Hg2MnNb2O8 (C2/c) by ML-r2SCAN+U, with HSE06's ε∞ → ε(0) 20
Fe3Si/O-terminated diamond(110) Schottky contact by ML-DFT-r2SCAN → specific interface energy γi 0.1 J/m^2
interface between CuZn(110) and Si3N4(0001) (α-silicon nitride structure) by ML-r2SCAN+rVV10 (remark: this method failed a lab check) → work of separation 1.6 J/m^2
monoclinic US2Cl2 (C2/m) by ML-r2SCAN+rVV10 → formation enthalpy -1.7 eV/atom